Estimated by a model fitted to DFT

Calculations on interstitial Cu paired with interstitial Cu in baddeleyite-type HfO2 with surrogate HSE06 yield a binding energy Eb for Cu(i)[-] + Cu(i)[-] → (Cu(i)-Cu(i))[2-] (energy released on pairing) of 0.46 eV.
Calculations on a substitutional Zr impurity at the Al site paired with a substitutional Ta impurity at the Al site in AlN with ML-estimated HSE06 yield a binding energy Eb for neutral pair from neutral constituents (energy released on pairing) of 1.24 eV.